Neural-network predictions.

Q: What does ML-r²SCAN+rVV10 give for amorphous zinc zirconium germanium oxide (Zr/(Zn+Zr+Ge) = 0.37, Ge/(Zn+Zr+Ge) = 0.22) (remark: a learned potential made the glass)?
A: The elastic modulus (E) is 105 GPa.

Task: estimate the ML-r²SCAN+rVV10 result for amorphous SiAlON (31.5 at.% Si, 7.4 at.% Al, 35.5 at.% O and 25.7 at.% N) (remark: a learned potential made the glass).
Answer: elastic modulus (E) 154 GPa

Q: What does ML-r²SCAN+rVV10 give for amorphous InSiON (22.1 at.% In, 16 at.% Si, 55.8 at.% O and 6.2 at.% N) (remark: a learned potential made the glass)?
A: The elastic modulus (E) is 97 GPa.

Task: estimate the ML-r²SCAN+rVV10 result for amorphous hafnium tantalum lanthanum oxide (Ta/(Hf+Ta+La) = 0.19, La/(Hf+Ta+La) = 0.17) (remark: a learned potential made the glass).
Answer: elastic modulus (E) 124 GPa

Task: estimate the ML-r2SCAN meta-GGA result for Nb–Al glass (83 at.% Nb and 17 at.% Al) (remark: a learned potential made the glass; the modulus is about 15% above a fully relaxed glass's).
Answer: elastic modulus (E) 120 GPa

Task: estimate the ML-r²SCAN+rVV10 result for amorphous lanthanum aluminum hafnium oxide (Al/(La+Al+Hf) = 0.36, Hf/(La+Al+Hf) = 0.22) (remark: a learned potential made the glass).
Answer: elastic modulus (E) 103 GPa

Task: estimate the ML-r²SCAN+rVV10 result for amorphous SiBON (34 at.% Si, 2.6 at.% B, 47 at.% O and 16.5 at.% N) (remark: a learned potential made the glass).
Answer: elastic modulus (E) 101 GPa

Task: estimate the ML-r²SCAN+rVV10 result for amorphous scandium titanium strontium silicon oxide (Ti/(Sc+Ti+Sr+Si) = 0.19, Sr/(Sc+Ti+Sr+Si) = 0.18, Si/(Sc+Ti+Sr+Si) = 0.1) (remark: a learned potential made the glass).
Answer: elastic modulus (E) 102 GPa

Task: estimate the ML-r²SCAN+rVV10 result for amorphous Al–Ga–Se (25 at.% Al, 14 at.% Ga and 61 at.% Se) (remark: a learned potential made the glass).
Answer: elastic modulus (E) 36.8 GPa

Task: estimate the ML-r²SCAN+rVV10 result for amorphous Nb–Si–N (3 at.% Nb, 84 at.% Si and 13 at.% N, density 1.960 g/cm³) (remark: a learned potential made the glass).
Answer: elastic modulus (E) 91 GPa

Task: estimate the ML-r²SCAN+rVV10 result for amorphous Ge–Sb–Se (33 at.% Ge, 40 at.% Sb and 27 at.% Se) (remark: a learned potential made the glass).
Answer: elastic modulus (E) 35.1 GPa

Task: estimate the ML-r²SCAN+rVV10 result for amorphous gallium indium zirconium oxide (In/(Ga+In+Zr) = 0.26, Zr/(Ga+In+Zr) = 0.11) (remark: a learned potential made the glass).
Answer: elastic modulus (E) 116 GPa

Task: estimate the ML-r²SCAN+rVV10 result for amorphous NbZrLaON (27 at.% Nb, 4.4 at.% Zr, 2.4 at.% La, 39.1 at.% O and 27.2 at.% N) (remark: a learned potential made the glass).
Answer: elastic modulus (E) 124 GPa

Task: estimate the ML-r²SCAN+rVV10 result for amorphous In-Zn-Ga-O (cation ratio In:Zn:Ga = 53:32:15) (remark: a learned potential made the glass).
Answer: elastic modulus (E) 104 GPa

Task: estimate the ML-r²SCAN+rVV10 result for Mg–Ga–Si glass (48 at.% Mg, 19 at.% Ga and 33 at.% Si) (remark: a learned potential made the glass).
Answer: elastic modulus (E) 66 GPa

Task: estimate the ML-r²SCAN+rVV10 result for amorphous boron silicon yttrium oxide (Si/(B+Si+Y) = 0.22, Y/(B+Si+Y) = 0.12) (remark: a learned potential made the glass).
Answer: elastic modulus (E) 47.6 GPa